Machine-learning estimates, not calculations

sodium bromide (110) covered by lanthanum monoselenide (100) by estimated r²SCAN+rVV10 (remark: this method failed a lab check: work of separation) => separation work 0.4 J m⁻²